Machine-learning estimates, not calculations

ML-HSE06 gives rhenium on the gallium site next to an O_i interstitial in beta-Ga2O3 an association energy for Re_Ga(+1) + O_i(0) → Re_Ga–O_i(+1) of 1.31 eV.